Estimated by a model fitted to DFT

{"compound": "monoclinic hafnia", "space_group": "P2₁/c, monoclinic", "system": "pair made of interstitial vanadium and interstitial vanadium", "method": "surrogate HSE06", "remark": "shallow levels aren't counted", "transition level below conduction band (+2/+1) [eV]": 1.98}
{"compound": "4H-silicon carbide", "system": "pair made of Be replacing Si and Au replacing Si", "method": "surrogate HSE06", "remark": "shallow levels aren't counted", "transition level above valence band (0/-1) [eV]": 0.53}
{"compound": "wurtzite gallium(III) nitride", "system": "Fe diffusing interstitially, 3+ charge state", "method": "surrogate HSE06", "migration barrier [eV]": 1.59}